Learned estimates of DFT results

ScY2SbO8 (#65); ML-HSE06 hybrid DFT; predicted VBM–CBM gap 2.8 eV
Rb4ZnBi2 (#166); ML-DD-r2SCANH with spin-orbit coupling; predicted VBM–CBM gap 1.3 eV